1. MgSe (100) (Fm-3m)/InAs (110) (F-43m): ML-r²SCAN+rVV10 (remark: this method failed a lab check) work of separation (WoS) 0.39 J/m²